Estimates, from a fitted model

Example 2.3. F7LaOPdSr has an ML-estimated elastic constant C11 of 79 GPa. Example 2.3. Ni3.04Mn0.264Al0.616Ta0.08 has an ML-estimated elastic constant C11 of 223 GPa.